These calculated values have been blurred a little, so none is exact

approximate DFT-HSE06 run on beta-Ga2O3 [C2/m], Si on Ga's site next to Ti on Ga's site finished: binding energy of the complex for Si(Ga)^{1+} + Ti(Ga)^{1+} -> (Si(Ga)–Ti(Ga))^{2+} (positive means attraction) = -0.51 eV
approximate DFT-HSE06 run on theta-alumina, pair made of a Hf dopant on an Al site and a N dopant on an O site (Hf(Al)–N(O)) (remark: the host may rearrange around Hf_Al–N_O(+3)) finished: binding energy of the complex for Hf(Al)^{1+} + N(O)^{2+} -> (Hf(Al)–N(O))^{3+} (positive means attraction) = -1.11 eV
approximate DFT-HSE06 run on zinc oxide, pair made of a Na dopant on a Zn site and interstitial Li (Na(Zn)–Li(i)) (remark: a level of Na_Zn may be missing) finished: binding energy of the complex for Na(Zn)^{1-} + Li(i)^{1+} -> (Na(Zn)–Li(i))^{0} (positive means attraction) = 0.53 eV
approximate DFT-HSE06 run on CaF2 [Fm-3m], La on Ca's site next to Y on Ca's site (remark: the host may rearrange around La_Ca–Y_Ca(0)) finished: binding energy of the complex for neutral pair from neutral constituents (positive means attraction) = 1.31 eV
approximate DFT-HSE06 run on bixbyite indium oxide, pair made of a N dopant on an O site and a Zn dopant on an In site (N(O)–Zn(In)) finished: binding energy of the complex for N(O)^{0} + Zn(In)^{1-} -> (N(O)–Zn(In))^{1-} (positive means attraction) = -0.18 eV
approximate DFT-HSE06 run on gallium nitride, pair made of an Al dopant on a Ga site and a B dopant on a Ga site (Al(Ga)–B(Ga)) finished: binding energy of the complex for Al(Ga)^{0} + B(Ga)^{0} -> (Al(Ga)–B(Ga))^{0} (positive means attraction) = 0.34 eV
approximate DFT-HSE06 run on zircon-type ZrSiO4, pair made of a N dopant on an O site and a vacant O site (N(O)–Va(O)) (remark: N_O–v_O(+1) has rearranged away from the named sites) finished: binding energy of the complex for N(O)^{1-} + Va(O)^{2+} -> (N(O)–Va(O))^{1+} (positive means attraction) = 1.53 eV
approximate DFT-HSE06 run on silicon, pair made of substitutional Ge and substitutional Zn (Ge(Si)–Zn(Si)) finished: binding energy of the complex for Ge(Si)^{0} + Zn(Si)^{1-} -> (Ge(Si)–Zn(Si))^{1-} (positive means attraction) = -0.23 eV
approximate DFT-HSE06 run on germanium, pair made of substitutional B and substitutional In (B(Ge)–In(Ge)) finished: binding energy of the complex for B(Ge)^{1-} + In(Ge)^{1-} -> (B(Ge)–In(Ge))^{2-} (positive means attraction) = -0.12 eV
approximate DFT-HSE06 run on indium phosphide, pair made of a C dopant on a P site and a vacant P site (C(P)–Va(P)) finished: binding energy of the complex for p-type limit, E_F = E_v (positive means attraction) = 0.97 eV
approximate DFT-HSE06 run on β-Si3N4 [P63/m], Ge on Si's site next to P on Si's site (remark: Ge_Si–P_Si(-3) has rearranged away from the named sites; some electrons of Ge_Si–P_Si(-3) may be the host's own) finished: binding energy of the complex for Ge(Si)^{2-} + P(Si)^{1-} -> (Ge(Si)–P(Si))^{3-} (positive means attraction) = -0.43 eV
approximate DFT-HSE06 run on 2H-WS2 [P63/mmc], N on S's site next to O on S's site (remark: N_S–O_S(0) has its parts in two layers) finished: binding energy of the complex for N(S)^{0} + O(S)^{0} -> (N(S)–O(S))^{0} (positive means attraction) = -0.24 eV
approximate DFT-HSE06 run on 4H-SiC [P63mc], B on C's site next to Be on Si's site (remark: B_C–Be_Si can rearrange into a lower defect) finished: binding energy of the complex for E_F = E_v + E_g/2 (positive means attraction) = 0.4 eV
approximate DFT-HSE06 run on α-tin monoxide [P4/nmm, No. 129], pair made of a Na dopant on a Sn site and interstitial H (Na(Sn)–H(i)) finished: binding energy of the complex for Na(Sn)^{1-} + H(i)^{1+} -> (Na(Sn)–H(i))^{0} (positive means attraction) = 0.53 eV
approximate DFT-HSE06 run on monoclinic zirconia, pair made of a Ge dopant on a Zr site and a Sr dopant on a Zr site (Ge(Zr)–Sr(Zr)) (remark: the host may rearrange around Ge_Zr–Sr_Zr(0); the host may rearrange around Sr_Zr(0)) finished: binding energy of the complex for Ge(Zr)^{0} + Sr(Zr)^{0} -> (Ge(Zr)–Sr(Zr))^{0} (positive means attraction) = 0.92 eV
approximate DFT-HSE06 run on monoclinic hafnium oxide, pair made of an Al dopant on a Hf site and a Nb dopant on a Hf site (Al(Hf)–Nb(Hf)) finished: binding energy of the complex for Al(Hf)^{1-} + Nb(Hf)^{1-} -> (Al(Hf)–Nb(Hf))^{2-} (positive means attraction) = -0.12 eV
approximate DFT-HSE06 run on cubic yttrium oxide [Ia-3, No. 206], pair made of a Ge dopant on an Y site and a vacant Y site (Ge(Y)–Va(Y)) (remark: the host may rearrange around Ge_Y–v_Y(+1)) finished: binding energy of the complex for Ge(Y)^{1+} + Va(Y)^{0} -> (Ge(Y)–Va(Y))^{1+} (positive means attraction) = 0.74 eV
approximate DFT-HSE06 run on rhombohedral lanthanum aluminate [R-3c, No. 167], pair made of a Hf dopant on an Al site and a vacant Al site (Hf(Al)–Va(Al)) finished: binding energy of the complex for Hf(Al)^{1+} + Va(Al)^{3-} -> (Hf(Al)–Va(Al))^{2-} (positive means attraction) = 0.23 eV
approximate DFT-HSE06 run on magnesium oxide, pair made of a Li dopant on a Mg site and a Li dopant on a Mg site (Li(Mg)–Li(Mg)) finished: binding energy of the complex for Li(Mg)^{0} + Li(Mg)^{0} -> (Li(Mg)–Li(Mg))^{0} (positive means attraction) = 0.37 eV
approximate DFT-HSE06 run on ordered Hf0.5Zr0.5O2 [Pc, No. 7], pair made of a F dopant on an O site and a La dopant on a Hf site (F(O)–La(Hf)), modeled as an ordered alloy finished: binding energy of the complex for F(O)^{0} + La(Hf)^{1-} -> (F(O)–La(Hf))^{1-} (positive means attraction) = 0.35 eV
approximate DFT-HSE06 run on InGaZnO4 [P2/m], N on O's site next to a vacancy of In, an ordered alloy finished: binding energy of the complex for N(O)^{0} + Va(In)^{3-} -> (N(O)–Va(In))^{3-} (positive means attraction) = -0.13 eV
approximate DFT-HSE06 run on C [Fd-3m], B on C's site next to O on C's site finished: binding energy of the complex for B(C)^{1-} + O(C)^{1+} -> (B(C)–O(C))^{0} (positive means attraction) = 2.62 eV
approximate DFT-HSE06 run on alpha-quartz silica [P3221, No. 154], pair made of a C dopant on a Si site and a Ge dopant on a Si site (C(Si)–Ge(Si)) finished: binding energy of the complex for neutral pair from neutral constituents (positive means attraction) = -0.24 eV
approximate DFT-HSE06 run on zinc selenide, pair made of a Cl dopant on a Se site and a N dopant on a Se site (Cl(Se)–N(Se)) finished: binding energy of the complex for p-type limit, E_F = E_v (positive means attraction) = 0.41 eV